Surrogate-model predictions

With ML-predicted r2SCAN+rVV10, we obtain for a cubic Ir₃Ge₇(100)/tetragonal TaMoN(001) stack a work of separation W_sep of 1.7 J m⁻².
With ML-predicted r2SCAN+rVV10, we obtain for a rock-salt TbTe(100)/orthorhombic CaBr₂(010) stack (remark: this method failed a lab check: work of separation) a work of separation W_sep of 0.4 J m⁻².
Calculations on a cubic GaSb(100)/trigonal SrMg₂N₂(0001) stack with ML-predicted r2SCAN+rVV10 yield a work of separation W_sep of 1.1 J m⁻².
Calculations on a tetragonal Mo₂B(001)/cubic HoTl(100) stack with ML-predicted r2SCAN+rVV10 yield a work of separation W_sep of 4.1 J m⁻².
With ML-predicted r2SCAN+rVV10, we obtain for a CrB-type TaB(010)/ε-GaSe(0001) stack (remark: this method failed a lab check: work of separation) a work of separation W_sep of 1.7 J m⁻².
With ML-predicted r2SCAN+rVV10, we obtain for a wurtzite-derived Mg₂PN₃(100)/cubic SrO(100) stack a work of separation W_sep of 1.5 J m⁻².
Calculations on Pm-3m LaPd3(110) on P4/mbm Mo3B2(201) with ML-predicted r2SCAN+rVV10 yield a work of separation W_sep of 3.5 J m⁻².
With ML-predicted r2SCAN+rVV10, we obtain for Cmcm ZrSi(001) on I-42d SiO2(100) (remark: this method failed a lab check: work of separation) a work of separation W_sep of 2.2 J m⁻².